Surrogate-model predictions

hexagonal La2O3, Li on La's site next to W on La's site | estimated HSE06 | energy released by the reaction Li_La(-2) + W_La(+2) → Li_La–W_La(0) 0.86 eV
2H-WS2 (P63/mmc), Al_W-Ti_W pair | ML-HSE06 | fixed-charge binding energy (q = -3) -0.54 eV
4H-SiC, complex of interstitial K and an extra H atom between lattice sites at nearest-neighbour separation | surrogate HSE06 | binding energy (positive if they attract) (Fermi level at mid-gap) 0.49 eV
ZnO (P63mc), interstitial N atom with charge -1, wurtzite | ML-r2SCAN | migration barrier 1.35 eV
SnO (P4/nmm), S interstitial with charge 0, tetragonal | estimated r2SCAN | migration energy 0.83 eV
HfO2, interstitial Pd atoms with charge +1, polar orthorhombic | surrogate r2SCAN | migration enthalpy 1.74 eV
YF3, +4 state of Sn in interstitial configuration, orthorhombic | surrogate r2SCAN | diffusion barrier 2.07 eV
Ge (Fd-3m), vacancy-mediated C diffusion, diamond-cubic, on Ge's site, paired with a vacancy of Ge, charge -1 | ML-predicted r2SCAN | rate-limiting migration barrier 2.25 eV
θ-Al2O3, diffusing Cu interstitials in the +2 charge state | ML-predicted r2SCAN | long-range migration barrier 0.33 eV
Si, Sr_Si bound to a nearest-neighbour Si vacancy with charge +2, diamond-cubic | ML-estimated HSE06 | migration barrier 2.22 eV
Sc2O3, interstitial Ta atoms in charge state +2, bixbyite | ML-predicted r2SCAN | long-range migration barrier 2.27 eV
zinc-blende InP, N on P's site next to Sn on In's site | surrogate HSE06 | complex binding energy with E_F at the conduction band's bottom 0.02 eV